{"compound": "monoclinic Y2ThAl2O8", "space_group": "C2/c", "method": "ML-r2SCAN + spin-orbit coupling", "valence spin splitting [meV]": 0.00}
{"compound": "tetragonal CaAc2Br8", "space_group": "P42/nbc", "method": "ML-r2SCAN+rVV10", "distance to the next conduction band [eV]": 0.19}
{"compound": "tetragonal MgHf2In2", "space_group": "P4/mbm", "method": "ML-r2SCAN", "mean sound speed [km/s]": 2.48}
{"compound": "Zn2OSe", "space_group": "P3121", "method": "ML-r2SCAN", "largest clamped film e31f [C/m²]": 0.60}
{"compound": "Ca5Sc4Ru", "space_group": "P4/mmm", "method": "ML-r2SCAN", "highest plasma frequency [eV]": 2.51}
{"compound": "tetragonal MgHfAl", "space_group": "I4mm", "method": "ML-r2SCAN", "reflectance (550 nm) [%]": 54.5}
{"compound": "orthorhombic Ba3YGa9Ir3Au8", "space_group": "Cmmm", "method": "ML-r2SCAN", "net magnetic moment [μB per atom]": 0.000}
{"compound": "monoclinic BaSrOSe", "space_group": "C2", "method": "ML-HSE06", "electronic polarisability [Å³ per formula unit]": 13.3}